compound  space group  theory  resistivity times mean free path [×10⁻¹⁶ Ω m²]
Nd$_7$Cr$_3$Rh$_6$Se$_{26}$  P-6m2  ML-r2SCAN+rVV10  78